A fitted model's guesses.

crystal	symmetry	case	method	κ_lat without phonon-isotope scattering [W/m-K]
monoclinic Sn2GaIn3Zn2P8	C2	at a temperature of 300 K	ML-DFT (r2SCAN)	34